Learned estimates of DFT results for real and hypothetical materials (not first-principles results)

We ran ML-r²SCAN on amorphous FeHfBP (atomic ratio Fe:Hf:B:P = 70:12:4:14) (remark: a learned potential made the glass; the modulus is about 15% above a fully relaxed glass's) and found that its Young's modulus of elasticity is 141 GPa.

When amorphous Hf71La17Si12 oxide is calculated with ML-r²SCAN+rVV10 (remark: a learned potential made the glass), the Young's modulus of elasticity is 122 GPa.

We ran ML-r²SCAN on amorphous Co78B17Al5 (remark: a learned potential made the glass; the modulus is about 15% above a fully relaxed glass's) and found that its Young's modulus of elasticity is 171 GPa.

We ran ML-r²SCAN+rVV10 on amorphous Y45.7Ti2.4O8.8N43.1 (remark: a learned potential made the glass) and found that its Young's modulus of elasticity is 102 GPa.